{"compound": "La3Y5O12", "space_group": "P1, no. 1", "method": "ML-r2SCAN and HSE06", "static dielectric constant": 14.6}
{"compound": "a-Co0.82Zr0.11B0.07", "method": "ML-r2SCAN meta-GGA", "remark": "a learned potential made the glass", "density [g/cm³]": 8.37}
{"compound": "CeO2(111)/MgAu(110) stack", "method": "ML-r2SCAN+rVV10", "remark": "this method failed a lab check", "work of separation [J/m²]": 1.56}
{"compound": "(001) ZnBS2 surface", "space_group": "P2_1, no. 4", "system": "from the bulk band edges", "method": "ML-HSE06 hybrid DFT", "ionization potential [eV]": 6.31}
{"compound": "Hf2Si on an InGaP2(001) substrate", "method": "ML-r2SCAN meta-GGA", "interface energy [J/m²]": 0.15}
{"compound": "LaCo9Si4", "space_group": "I4/mcm, no. 140", "system": "interchange of one Co atom and one Si atom, charge: 0", "method": "ML-r2SCAN meta-GGA", "energy to exchange two nearby atoms [eV]": 0.90}
{"compound": "Li5CrCl8", "space_group": "Cmmm, no. 65", "method": "ML-r2SCAN+U and HSE06", "electronic permittivity": 2.97}
{"compound": "a-(Al2O3)0.515(ZrO2)0.242(TiO2)0.242", "method": "ML-r2SCAN+rVV10", "remark": "a learned potential made the glass", "formation energy [eV/atom]": -3.32}
{"compound": "melt-quenched amorphous Ta0.51Hf0.37Nb0.12O2.315", "method": "ML-r2SCAN+rVV10", "remark": "a learned potential made the glass", "formation energy [eV/atom]": -3.24}
{"compound": "Fm-3m GeTe(110) on P63mc AlN(0001)A", "method": "ML-r2SCAN+rVV10", "remark": "this method failed a lab check", "work of separation [J/m²]": 1.83}
{"compound": "(010) C4H12O10Sr surface", "space_group": "P-1, no. 2", "method": "an ML model of the study of adsorption in HSE06 (starting from r2SCAN's structures)", "adsorption energy of CO by HSE06 [eV]": -0.13}
{"compound": "Sr in Ni at 900 K", "method": "ML-r2SCAN meta-GGA", "free energy of segregation to grain boundaries [eV]": -2.15}
{"compound": "Cu5Re", "space_group": "Cmmm, no. 65", "method": "ML-DFT (PBEsol)", "resistivity at 300 K [μΩ cm]": 11.6}
{"compound": "monolayer PtSe2 on In(101)", "method": "ML-r2SCAN+rVV10 with HSE06 band edges", "remark": "this method failed a lab check", "electron barrier [eV]": 0.62}
{"compound": "amorphous SiO2/HfO2 with an oxide layer of 75% Dy and 25% Mo", "method": "ML-r2SCAN meta-GGA", "remark": "a learned potential made the glass; this method failed a lab check; the HfO2 is largely crystalline", "threshold shift [V]": -0.290}
{"compound": "(0001) K3Sc3ZrS8 surface", "space_group": "R-3m, no. 166", "system": "from the bulk band edges", "method": "ML-HSE06 hybrid DFT", "ionization potential [eV]": 2.38}
{"compound": "In0.1875Al0.375Ga0.4375N/Al0.25Ga0.75N on GaN(0001)", "method": "ML-HSE06 + spin-orbit coupling", "remark": "this method failed a lab check", "hole barrier from the first layer into the second [eV]": 0.14}
{"compound": "Ir(111) on BaWO4(101) (scheelite structure)", "method": "ML-r2SCAN+rVV10", "remark": "this method failed a lab check", "work of separation [J/m²]": 0.59}
{"compound": "Li2AsVSe4", "space_group": "P1, no. 1", "method": "ML-r2SCAN+rVV10", "remark": "without LO-TO splitting", "highest zone-center phonon [cm-1]": 338}
{"compound": "melt-quenched amorphous BSiOxNy (B:Si = 53:47, O:N = 59:41)", "method": "ML-r2SCAN+rVV10", "remark": "a learned potential made the glass", "density [g/cm³]": 2.21}
{"compound": "crystalline Mg3TaN4/amorphous HfSiO4 interface", "method": "ML-r2SCAN meta-GGA", "remark": "a learned potential made the glass", "unrelaxed work of separation [J/m²]": 2.15}
{"compound": "CdPtF6", "space_group": "P-31c, no. 163", "system": "at 300 K", "method": "ML-r2SCAN meta-GGA", "isotopically pure lattice thermal conductivity [W/(m K)]": 2.20}
{"compound": "Zr3VCr4Ni12Pd2", "space_group": "Amm2, no. 38", "method": "ML-r2SCAN meta-GGA", "formation energy [eV/atom]": -0.23}
{"compound": "K0.5Na0.5Nb0.5Sb0.5O3–NaTa0.25Sb0.75O3 heterointerface grown on SrTiO3(001)", "method": "an ML model of a dielectric-dependent hybrid + spin-orbit coupling", "remark": "this method failed a lab check", "hole barrier from the first layer into the second [eV]": 0.16}